Provenance: each value below was estimated by a machine-learned model emulating the named method, and none was calculated or measured. Some random noise has been added.

For one Au atom in an interstitial position and the N_O substitutional defect on neighbouring sites in anatase TiO2, the ML-HSE06 neutral-pair binding energy is 1.2 eV.
The ML-HSE06 number for the association energy (energy released on pairing, with all species neutral) of a complex of the Fe-on-Hf substitution and interstitial Au at nearest-neighbour separation in monoclinic HfO2 is 2.4 eV.
The table lists the ML-r2SCAN+rVV10 relaxed separation work (lower of the values for leaving the impurity on the film or on the substrate) for Ti(0001) in contact with ScN(001) (rock salt structure) across an interface containing C at 0.40 monolayer coverage (remark: this method failed its lab check) as about 2.8 J/m2.
Here the work of adhesion (energy per area to part the interface into relaxed surfaces, leaving the impurity where the energy is lower) for Sn(100) deposited over 5.1 atoms/nm² of F on rock salt-type KCl(001) (remark: this method failed a lab check: a work of adhesion's change between two substrates) is given by ML-r2SCAN+rVV10 as 0.3 J/m2.
Within the ML-HSE06 approximation, the cumulative binding energy for a single GeTe2V defect in silicon (remark: all defects neutral) takes the value about 6.3 eV.
The ML-HSE06 result for the binding energy (drop in energy from two distant neutral defects to one neutral pair) of the first-neighbour pair formed by Ca occupying one Zn site and a vacancy left by a missing Se atom in zinc-blende ZnSe is 1.27 eV.
